Wherever a method is named below, the value is a machine-learned estimate of what it would give, not a calculation or measurement. Some random noise has been added.

The surrogate HSE06 functional places the binding energy (positive if they attract) (between neutral defects) for Sc on Si's site next to interstitial Ag in 4H-SiC (P63mc) at 3.7 eV.
The surrogate HSE06 functional places the Eb for neutral defects (> 0 is attractive) for a Co_Ti-Ge_Ti pair in tetragonal STO at 0.0 eV.
For a system consisting of Mg on La's site next to interstitial Sc in hexagonal La2O3 (P-3m1), the surrogate HSE06 binding energy for neutral pair from neutral constituents (energy released on pairing) is 5.29 eV.
Within the surrogate HSE06 approximation, the complex binding energy (> 0 is attractive) for neutral pair from neutral constituents for the Fe_In-Si_Zn associate in InGaZnO₄ (P2/m, ordered arrangement of the alloy atoms) takes the value 0.9 eV.
The surrogate HSE06 number for the E$_{bind}$ (neutral defects, > 0 is attractive) of a Bi$_{\mathrm{Zn}}$-Re$_{\mathrm{Zn}}$ pair in B4 ZnO is 1.3 eV.
If you need the pairing energy (positive = bound) for neutral defects for a C–C defect pair (C_O–C_i) in hexagonal La2O3 (P-3m1), surrogate HSE06 gives 4.4 eV.
Our surrogate HSE06 estimate of the binding energy (positive if they attract) (between neutral defects) for the Sc(Al)-Co(i) associate in B3 aluminum arsenide is about 0.7 eV.
The binding energy (positive if they attract) (between neutral defects) obtained with surrogate HSE06 for the Hf-Ge pair (Hf_i–Ge_Al) in rhombohedral perovskite lanthanum aluminium oxide is 1.2 eV.
Note on Li substituting for Ti paired with Ni substituting for Sr (LiTi–NiSr) in tetragonal SrTiO3 (I4/mcm): binding energy (positive if they attract) (between neutral defects) with surrogate HSE06 is 2.37 eV.
Evaluating the pair binding energy (neutral charge states, negative if unbound) for Sc substituting for W in the first coordination shell of an extra Nb atom on the monolayer in ML WSe$_{2}$ with surrogate HSE06 gives 1.91 eV.
According to surrogate HSE06, the E$_b$ for neutral pair from neutral constituents (positive = bound) for a complex of hydrogen substituting for nitrogen and copper substituting for boron in h-boron nitride equals about 5.57 eV.
Entry for the fluorine-tungsten pair (F(i)–W(Ce)) in ceria (CeO2) (Fm-3m): surrogate HSE06 binding energy E_b for neutral pair from neutral constituents (positive if bound) = 1.0 eV.
System: one Al atom in place of a host Te atom and O substituting for Mo on neighbouring sites in ML MoTe$_{2}$ (remark: all defects neutral); functional: surrogate HSE06; defect-pair binding energy: 3.5 eV.
